formula, space group, system, theory, formation energy of a close antisite pair [eV]
CaSiN2, "Pmmn, #59", "Ca–Si antisite pair, charge: 0", ML-r2SCAN meta-GGA, 5.23
TiN3C4, Pm-3m, "N and Ti on each other's sites, charge: 0", ML-r2SCAN meta-GGA, 6.27
Re4BC2, "Cmcm, #63", "B–Re antisite pair, charge: 0", ML-r2SCAN meta-GGA, 6.41
SrGaSi, "I4/mmm, #139", "Sr–Ga antisite pair, charge: 0", ML-r2SCAN meta-GGA, 3.07
Ti3SnC2, "P6_3/mmc, #194", "Sn–Ti antisite pair, charge: 0", ML-r2SCAN meta-GGA, 4.98
BaIn4Sn12, Im-3, "Sn and In on each other's sites, charge: 0", ML-r2SCAN meta-GGA, 0.12
Ni2AgSi, "P2_1/m, #11", "Ag–Si antisite pair, charge: 0", ML-r2SCAN meta-GGA, 1.17
SrGa2Ge2, "P-3m1, #164", "Ga–Ge antisite pair, charge: 0", ML-r2SCAN meta-GGA, 0.78
B4O5S, P1, "S and B on each other's sites, charge: 0", ML-r2SCAN meta-GGA, 5.63
GaOs2, P63/mmc, "Os and Ga on each other's sites, charge: 0", ML-r2SCAN meta-GGA, 0.84
Y2O2(PbS2), "P-3m1, #164", "S–O antisite pair, charge: 0", ML-r2SCAN meta-GGA, 3.65
RhSb, "Pm-3m, #221", "Sb–Rh antisite pair, charge: 0", ML-r2SCAN meta-GGA, 2.15
HfMn2B2, I4/mmm, "Mn and Hf on each other's sites, charge: 0", ML-r2SCAN meta-GGA, 3.20
V3P, C2/m, "V and P on each other's sites, charge: 0", ML-r2SCAN meta-GGA, 2.80
Bi2TeO6, Pca21, "Bi and Te on each other's sites, charge: 0", ML-r2SCAN meta-GGA, 2.20
Sc6Ni3As3Se4S3, P4/nmm, "S and As on each other's sites, charge: 0", ML-r2SCAN meta-GGA, 0.74